Cs2MgSnTe4 [I-42m], Co on Cs's site by ML-hybrid DFT (HSE06) (remark: further charges may be stable) => (0/1-) charge transition level above the VBM 1.70 eV
Ge₁₄Ni₄Se₈₂ glass by ML-r2SCAN+rVV10 (remark: a learned potential made the glass) => modulus of elasticity 13.3 GPa
YHf3C2Se2 [P3m1], neutral Se vacancy, Se-rich by ML-DFT (r2SCAN) => ΔE_f 4.02 eV
CaGe5O11 [Pnma] by ML-DFT (r2SCAN) => static k value 10.5